formula	space group	system	functional	remark	result
LuO₆Y₃	R-3, #148	-	ML-r²SCAN	-	second-order elastic constant C33 217 GPa
CuSn₃Sr₂	Fmmm, #69	-	ML-r²SCAN	-	shear wave velocity 2.35 km s⁻¹
FeGaI₄	Pna2₁, #33	at 300 K	ML-r²SCAN+rVV10	-	percent of heat-carrying phonon scattering due to four-phonon processes 20.9
Cu₂O₁₀P₂U	C2/m, #12	-	ML-r²SCAN	-	CB1–CB2 separation 0.08 eV
SnMo4SO16	C2/c	-	ML-r²SCAN	-	ΣI_IR 24749 km/mol
Cd₅Ir	P4/mnc, #128	-	ML-r²SCAN	-	−ε1/ε2 at 633 nm 0.47
AlIrZr₂	P2₁/m, #11	-	ML-r²SCAN	-	cohesive energy 6.26 eV/atom
Li2SrPuO4	P2/m	-	ML-r²SCAN	-	estimated direct band gap 1.33 eV
F₄RbY	C2/m, #12	-	ML-r²SCAN	-	second-order elastic constant C13 26 GPa
K₂MnP₂S₆	P2₁/c, #14	-	ML-r²SCAN+rVV10	-	estimated band-gap deformation potential dE_g/d ln V 1.19 eV
O₂P₂PtRuY₂	P-4m2, #115	-	ML-r²SCAN	-	cell volume per atom 15.8 Å^3/atom
AgCrO₄	P4/n, #85	-	ML-r²SCAN+U	-	estimated direct band gap 0.77 eV
magnesium metaphosphate (MgP₂O₆)	C2/c, #15	-	ML-HSE06	-	RI 1.554
LaSc3Rh12O24	Fmmm	-	ML-HSE06	-	net magnetization 0.001 μ_B/atom
Sc5Ti3Ga6Fe14	F-43m	-	ML-r²SCAN	-	interband contribution to ε2 at 1 eV 37.9
Os₃Rh	Pm-3m, #221	-	ML-r²SCAN	-	net magnetization 0.000 μ_B/atom
Ag₁₂La	I4/mmm, #139	-	ML-r²SCAN	-	λ × ρ0 17.7 ×10⁻¹⁶ Ω m²
Ca₂F₁₆Hf₂Zr	C2/m, #12	-	ML-r²SCAN	-	VB1–VB2 splitting 0.003 eV
Bi₄F₁₂Pt	I-43m, #217	-	ML-r²SCAN+rVV10 shifted to the HSE06 gap	-	direct optical absorption coefficient α at λ = 589 nm 0.0 per μm
CoErGa	Pnma, #62	-	ML-r²SCAN	-	lowest of the three principal unscreened plasma energies 1.87 eV
BaKO₈SbSn₄	P6₃mc, #186	-	ML-r²SCAN	-	electron mass m* in the basal (ab) plane 0.63 mₑ
BO₄SrY	Pnma, #62	-	ML-r²SCAN	-	bulk/shear modulus ratio 2.41
ZnSe0.3125Te0.6875/GaAs0.625P0.375 on GaAs(110)	-	-	ML-HSE06 + spin-orbit coupling	-	estimated bandgap of GaAs₀.₆₂₅P₀.₃₇₅ 1.51 eV
InSeZn	C2/m, #12	-	ML-r²SCAN+rVV10	-	interband contribution to ε2 at 3 eV 13.2
La2ZnSe4	P21/m	-	ML-r²SCAN	-	Eg (r2SCAN, no SOC) 0.84 eV
Ag₄BiRu	C2/m, #12	-	ML-r²SCAN	-	hyperbolic window width 0.000 eV
AgEuO₁₂P₄	P-1, #2	-	ML-r²SCAN	-	ΔE to next VB (same spin) 0.000 eV
ordered Cd₀.₇₅Zn₀.₂₅S	P-43m, #215	gallium dopant on a zinc site, in the growth that favours it most	ML-r²SCAN+rVV10 with HSE06 band edges	further charges may be stable	formation energy in the 0 charge state with the Fermi level at the valence band maximum 0.47 eV
InSeY₃	Pnma, #62	-	ML-r²SCAN+rVV10	-	lowest free-carrier plasma energy 1.03 eV
Cl₆CsCuMo	P2₁/c, #14	-	ML-r²SCAN+rVV10 shifted to the HSE06 gap	-	η_max of an ideal 0.5 μm thick solar cell (direct transitions only) 23.0 %
ordered CsTlSe₀.₈S₁.₂	I-42d, #122	-	ML-r²SCAN	-	density of states effective mass for electrons 0.37 mₑ
CuSbSm	P6₃/mmc, #194	-	ML-r²SCAN	-	CIELAB lightness 76.1